## nickel orthotellurate (P2_1/c, monoclinic), (110) facet, from the bulk band edges
ML-r2SCAN results
IP: 7.1 eV

## Zn2GaPN4 (Pc, monoclinic), (010) facet, from the bulk band edges
ML-HSE06 results
IP: 6.5 eV

## Sr2IrF7 (P21/c), (001) surface, from the bulk band edges
ML-r2SCAN results
IP: 5.2 eV

## ordered Cs0.5Li0.5F (C2/c, monoclinic), (11-1) facet, from the bulk band edges
ML-r2SCAN results
IP: 6.7 eV

## beryllium sulphide (P6_3mc, hexagonal), (10-10) facet, from the bulk band edges
ML-r2SCAN+rVV10 results
IP: 6.7 eV

## Fe8O9(OH)6 (P1, triclinic), (100) facet, from the bulk band edges
ML-r2SCAN+U results
IP: 6.4 eV

## Pu3NpSc6Fe18O48 (R-3, rhombohedral), (10-11) facet, from the bulk band edges
ML-r2SCAN results
IP: 6.1 eV

## GeB4S7 (Pmn2_1, orthorhombic), (210) facet, from the bulk band edges
ML-r2SCAN results
IP: 5.9 eV

## BaAgSb (P6_3mc, hexagonal), (11-20) facet, from the bulk band edges
ML-HSE06 results
IP: 3.3 eV

## Cd2ZnAs2 (I4_1/acd, tetragonal), (001) facet, from the bulk band edges
ML-HSE06 results
IP: 4.6 eV

## AgIn2PTe2 (I-4m2, tetragonal), (116) facet, from the bulk band edges
ML-HSE06 results
IP: 5.3 eV

## C11H12NO5P (P2_1, monoclinic), (10-1) facet, from the bulk band edges
ML-HSE06 results
IP: 6.5 eV